formula; space group; functional; electron effective mass m* [m₀]
Zn₅Fe₂O₈; #160; ML-r2SCAN+U; 1.75
Rb₂KTl₃Cl₆; #12; ML-r2SCAN; 0.59
Ga₆Si₄Hg₃Sb₁₂P₂; #2; ML-r2SCAN+rVV10; 0.089
Hg₂ScI₃; #71; ML-r2SCAN+rVV10; 0.96
CsPb(BF₄)Cl₂; #115; ML-r2SCAN; 0.85
HgMn(SeCN)₄; #82; ML-r2SCAN; 1.87
Ag2GaO4; C2/c; ML-r2SCAN; 2.54
P₂H₂₂C₂₄S₃O₆; #57; ML-r2SCAN+rVV10; 6.8
Rb9Co4Cu21Sb2O24; P-1; ML-r2SCAN+U; 1.87
CuAgPdF9; P-1; ML-r2SCAN; 4.4
BaGa₂Te₄; #66; ML-r2SCAN+rVV10; 0.258
NdCrOS₂; #12; ML-r2SCAN; 1.09
Li₃CaLuSiN₄; #4; ML-r2SCAN; 0.82
C₅H₁₅B₁₀ISe₂; #2; ML-r2SCAN+rVV10; 4.7
RbSnBr2F; P21/m; ML-r2SCAN+rVV10; 0.66
Li₂AuAsS₄; #121; ML-r2SCAN; 0.42
MgAl₂TiO₆; #5; ML-r2SCAN; 5.4
lanthanum zirconate pyrochlore; -; ML-r2SCAN; 1.43
Be3AsWN5; P1; ML-r2SCAN+rVV10; 0.75
CsLuW₂O₈; #13; ML-r2SCAN; 4.5
MgCoPdO4; Imma; ML-r2SCAN+U; 0.80
Cu3H20C20I2N8; C2; ML-r2SCAN+rVV10; 12.5
C₁₀H₁₀Br₈N₂Sn; #2; ML-r2SCAN+rVV10; 2.51
MgMn₂O₈; #141; ML-r2SCAN+rVV10; 2.40